Rough figures, taken from calculations and perturbed at random.

Question: For the junction between AlAs and AlAsP (25% P) grown on GaAs(001), what is the electron barrier from the first layer into the second in approximate HSE06 + SOC? Answer: -0.22 eV.
If approximate DFT (r2SCAN) is used for Zn_Ge or Zn_Si at the Si$_{0.5}$Ge$_{0.5}$/Ge(001) heterointerface (1.55×10¹⁴ per cm²) (remark: the alloy is an ordered stand-in), the resulting energy relative to the main interface site (in place of Si, in the interior of Si0.5Ge0.5) is about 0.34 eV.
[approximate DFT (r2SCAN)] The energy relative to the main interface site (in place of Si, in the second atomic layer of Si) for Si$_{0.75}$Ge$_{0.25}$ on (110) Si with Pb substitution for either Ge or Si at the interface (1.19×10¹⁴ per cm²) (remark: the alloy is an ordered stand-in) is 0.00 eV.
Estimated binding energy (positive if they attract) (between neutral defects) for Ge on Si's site next to S on O's site in alpha-quartz SiO2 (P3221) (approximate hybrid DFT (HSE06)): 0.53 eV.
Evaluating the binding energy (positive if they attract) (C_Ga(+1) + S_N(+1) + e⁻ → C_Ga–S_N(+1)) for a pair made of substitutional carbon on the gallium site and substitutional sulfur on the nitrogen site in wurtzite GaN with approximate hybrid DFT (HSE06) gives about 1.2 eV.
The short answer is that the approximate hybrid DFT (HSE06) migration barrier (in all three dimensions) for vacancy-mediated magnesium diffusion on the titanium sublattice in rutile TiO$_2$ (P4$_2$/mnm, no. 136, net charge -6) (remark: 1 of the search's elastic bands or relaxations gave no result, which could hide a lower path; The guest and the vacancy have formal charges of one sign, so they may repel, and be kept together only by the definition) is about 1.05 eV.
For the segregation energy (from the interior of InP) of the Be-for-Al or Be-for-In substitution at the heterointerface of In$_{0.5}$Al$_{0.5}$As on (001)-oriented InP (1.43×10¹⁴ per cm²), approximate DFT (r2SCAN) yields about -0.2 eV.
Approximate hybrid DFT (HSE06) puts the segregation energy (from the interior of Si0.25Ge0.75) for H as an interstitial at the interface of Ge on Si0.25Ge0.75(001) (1.59×10¹⁴ per cm²) (remark: the alloy is an ordered stand-in) at about 0.1 eV.
